Surrogate-model predictions (not first-principles results).

Ac2Sc2Nb2F19 (P-1) was studied in ML-r2SCAN and HSE06, where its static dielectric constant equals 8.0.